Predictions of a model fitted to DFT for materials that may not exist (not first-principles results).

[ML-r2SCAN meta-GGA] Ni2VSe4 (space group C2/m): bulk modulus = 77 GPa
[ML-r2SCAN meta-GGA] La4IrAg (space group F-43m): bulk modulus = 50.3 GPa